Machine-learning estimates for possibly hypothetical materials (not first-principles results):

With ML-DFT (r2SCAN), we obtain for P₁₃Au₂ (space group R-3m) an average linear thermal expansion coefficient at 300 K of 10 ppm/K.

Calculations on a Cu₂S(100)/tetragonal BaTiO₃(110) stack with ML-r²SCAN+rVV10 with HSE06 band edges yield a valence band lineup (film measured from the substrate) of 2.2 eV.

Calculations on the (010) facet of Ta₁₄V₇Se₈ (space group Cmc2₁) with ML-DFT (r2SCAN) yield a surface energy of 0.2 J/m^2.

With ML-GW (G0W0 from r²SCAN), we obtain for Hf3Ni4Sb4 (space group I-42m) a predicted band gap of 0.9 eV.